## RbGaO2 (R-3m)
ML-HSE06+D3 results
estimated band gap: 4.48 eV

## molybdenum disilicide (110)/1L tin monoxide
ML-r2SCAN+rVV10 results
unrelaxed work of separation: 1.30 J/m²

## Co2Sc3 (I4/mmm)
ML-DFT (r2SCAN) results
estimated band gap: 0.00 eV

## O4PdY2 (P4/ncc)
ML-DFT (r2SCAN) results
electron effective mass: 1.20 electron masses

## tantalum disilicide–boron phosphide (001) interface
ML-DFT (r2SCAN) results
interface energy: 1.94 J/m²

## Al7In7Sc3Zn5 (Amm2)
ML-DFT (r2SCAN) results
plasma frequency: 4.22 eV

## CaCuO10Se4 (P-1)
ML-r2SCAN+U results
shear modulus: 17.7 GPa

## Mo2O8SmTl (P4/nnc)
ML-DFT (r2SCAN) results
static dielectric constant: 13.9

## O6PbSr2Ti (R-3m)
ML-DFT (r2SCAN) results
shear modulus: 60 GPa

## H3LiO5S (Pna2_1), fluorine on the oxygen site (FO)
ML-r2SCAN with HSE06 band edges results
remark: further charges may be stable
transition level above valence band (+1/0): 4.28 eV

## CaLaNd2TlBr12 (P-31c)
ML-r2SCAN+rVV10 results
hole mass: 1.34 m_e

## a-Nb71Al16B13
ML-DFT (r2SCAN) results
remark: a learned potential made the glass
density: 7.18 g/cm³

## orthorhombic Te2SO7(110) covered by trigonal CaMg2Sb2(0001), coincidence cell 2
ML-r2SCAN+rVV10 results
remark: this method failed a lab check
work of separation: 1.02 J/m²

## pentatungsten trisilicide–O-terminated diamond(111) interface
ML-r2SCAN with HSE06 band edges results
remark: this method failed a lab check
electron barrier: 3.02 eV

## LaNi3–H-terminated diamond(001) interface
ML-r2SCAN with HSE06 band edges results
remark: this method failed a lab check
electron barrier: 3.28 eV

## hexagonal niobium nitride (10-10)/cubic boron phosphide (111)A interface, coincidence cell 3
ML-r2SCAN+rVV10 with HSE06 band edges results
remark: this method failed a lab check
electron barrier: 1.02 eV

## TiOBr bilayer
ML-r2SCAN+rVV10 results
remark: this method failed a lab check
work of separation: 0.232 J/m²

## β-(Sc0.25Lu0.75)2O3/β-(Al0.125Ga0.875)2O3 heterojunction, strained to β-Al1.25Ga0.75O3 (−201)
an ML model of a dielectric-dependent hybrid with spin–orbit coupling results
remark: this method failed a lab check
hole barrier from the first layer into the second: 0.89 eV

## molybdic oxide (MoO3) (R3c)
ML-DFT (r2SCAN) results
remark: without LO-TO splitting
highest zone-center phonon: 1028 cm⁻¹

## kesterite CZGSe, sodium interstitial defect (Na_i)
an ML model of the study of a defect (r2SCAN+rVV10, against HSE06's band edges) results
remark: further charges may be stable
defect's formation energy in mid-gap, under the growth that favours it: 1.56 eV

## bilayer NiBr2
ML-r2SCAN+rVV10 results
remark: this method failed a lab check
work of separation: 0.220 J/m²

## Si0.5625Ge0.4375/Si0.90625Sn0.09375 on Ge(110)
ML-HSE06 with spin–orbit coupling results
remark: this method failed a lab check
electron barrier from the first layer into the second: -0.16 eV

## melt-quenched amorphous Si0.47N0.16H0.37 (2.065 g/cm3)
ML-DFT (r2SCAN) results
remark: a learned potential made the glass
static dielectric constant: 9.0

## Be7C2N2 (R3m)
ML-DFT (r2SCAN) results
shear modulus: 194 GPa

## SrSiN2 (Cmce), at 300 K
ML-DFT (r2SCAN) results
isotopically pure lattice thermal conductivity: 7.3 W/(m K)

## Ba2MnNbO6 (P2_1/m)
ML-r2SCAN+U results
remark: without LO-TO splitting
highest zone-center phonon: 789 cm⁻¹

## SbAsO4 bilayer
ML-r2SCAN+rVV10 results
remark: this method failed a lab check
work of separation: 0.436 J/m²

## Y2Ge2O7 (Ima2), (211) surface, from the bulk band edges
ML-DFT (r2SCAN) results
ionization energy: 7.20 eV

## Ca2CuFe9LaPd2 (P1), Cu and La on each other's sites, charge: 0
ML-DFT (r2SCAN) results
energy to exchange two nearby atoms: 1.64 eV

## LiN4ScSi2 (Pc)
ML-hybrid DFT (HSE06) results
estimated band gap: 4.95 eV

## Cu2As4S3Cl2 bilayer
ML-r2SCAN+rVV10 results
remark: this method failed a lab check
work of separation: 0.351 J/m²

## KY(SO4)2 (R-3)
ML-DFT (r2SCAN) results
mean lattice thermal conductivity with one isotope of each element at 300 K by the Boltzmann equation in r2SCAN: 1.06 W/(m K)